Estimates, from a fitted model

ML-estimated refractive index
C₂As₂O = 2.1
RbVH₂O₄ = 1.7
LiCdI₃ = 2.1
EuYO₃ = 2.0
NaBa₂ReN₄ = 2.4
RbHS = 1.7
F2 = 1.4
K2Co2Cr3O12 = 2.0
LiErAlF₆ = 1.4
CuSeO₄ = 1.9
Be₃Ho₂Si₆O₁₈ = 1.6
YbMoO₄Cl = 1.9
Na2Ba0.15Ca0.85SiO4 = 1.6
CsTiVO₅ = 2.0
NbPbCl₇ = 2.1
Ca2SrC2O7 = 1.6
NaHgI₃(H₂O)₂ = 1.9
Ca3W2(NiO4)3 = 2.1
KIn(GeO₃)₂ = 1.7
RbScSiO₄ = 1.7
K₂CaMo₂O₈ = 1.7
K2SeO3 = 1.6
Mg7Si3O12I2 (Pnma) = 1.7
Zn3YTa3O12 = 2.1